These calculated values have been blurred a little, so none is exact.

For diffusion of interstitial Ru in aluminum arsenide (q=0, unpaired electrons: 2), the energy barrier for three-dimensional migration expected from approximate r2SCAN meta-GGA is 1.7 eV.
For Br migration by the interstitial mechanism in BN (P63/mmc, hexagonal, charge +1), the migration barrier within the (0 0 1) plane at the approximate HSE06 hybrid DFT level of theory is 0.29 eV.
According to approximate r2SCAN meta-GGA, the energy barrier for three-dimensional migration for diffusion of interstitial Be in cadmium telluride (q=+2) equals about 1.0 eV.
Method: approximate r2SCAN meta-GGA; property: migration barrier within the (0 0 1) plane; structure: diffusion of interstitial F in silicon carbide (P6_3mc, 4H, q=+1); value: about 1.74 eV.
Within the approximate HSE06 hybrid DFT approximation, the Em along [0 0 1] for Hf migration by the interstitial mechanism in GeO2 (P3121, α-quartz, charge +4) takes the value about 0.6 eV.
Turning to diffusion of interstitial In in gallium antimonide (q=+1), the approximate r2SCAN meta-GGA energy barrier for three-dimensional migration amounts to about 1.42 eV.
Note that the approximate r2SCAN meta-GGA energy barrier for three-dimensional migration for Co-vacancy-assisted migration of Co-site Sn in cobalt (P6_3/mmc, hcp) is about 1.21 eV.
Using approximate r2SCAN meta-GGA, we find that the energy barrier for three-dimensional migration for diffusion of interstitial Cr in boron nitride (F-43m, zinc-blende, q=0) (remark: At the highest saddle the closed shell isn't the lowest electronic state) is about 4.43 eV.
The energy barrier for three-dimensional migration that approximate r2SCAN meta-GGA assigns to diffusion of interstitial Hf in gallium antimonide (q=+1, unpaired electrons: 3) (remark: If the spin changes on the way, to 1 unpaired electrons, the barrier in r2SCAN could be as low as 1.19 eV) is 1.5 eV.
The approximate HSE06 hybrid DFT number for the migration barrier within the (0 0 1) plane of diffusion of interstitial Na in boron nitride (P6_3/mmc, hexagonal, q=+1) is about 0.68 eV.
We report the approximate r2SCAN meta-GGA migration barrier within the (0 0 1) plane for diffusion of interstitial Ag in zinc oxide (q=+1) as 0.71 eV.
What does approximate r2SCAN meta-GGA give for the energy barrier for three-dimensional migration of diffusion of interstitial S in lanthanum aluminate (R-3c, rhombohedral, q=-2)? 2.1 eV.
For reference, the approximate HSE06 hybrid DFT migration barrier within the (0 0 1) plane for diffusion of interstitial Cu in tungsten disulfide (P6_3/mmc, bulk 2H, q=+1) is about 0.3 eV.
We consider Sn migration by the interstitial mechanism in La2O3 (P-3m1, hexagonal, charge 0), for which the approximate HSE06 hybrid DFT migration barrier within the (0 0 1) plane is about 0.4 eV.
We consider diffusion of interstitial Zn in tungsten disulfide (P6_3/mmc, bulk 2H, q=+2), for which the approximate r2SCAN meta-GGA migration barrier within the (0 0 1) plane is about 0.54 eV.
The energy barrier for three-dimensional migration that approximate r2SCAN meta-GGA assigns to diffusion of interstitial F in zirconia (P4_2/nmc, tetragonal, q=-1) (remark: With this defect the whole of the smaller supercell can distort from the tetragonal structure, and fall in r2SCAN by 0.4 eV) is about 1.28 eV.
Checked the approximate r2SCAN meta-GGA migration barrier within the (0 0 1) plane for diffusion of interstitial Ru in beryllium oxide (P6_3mc, wurtzite, q=+1, unpaired electrons: 1) and got 0.87 eV.
With the approximate HSE06 hybrid DFT functional, the energy barrier for three-dimensional migration for diffusion of interstitial Ta in boron arsenide (F-43m, zinc-blende, q=+1) works out to 3.0 eV.
